Values estimated by a neural network for known or invented materials (not simulated directly):

ML-r²SCAN run on glassy Se₄₃Si₃₅Ag₂₂ (remark: a learned potential made the glass) finished: static dielectric constant = 13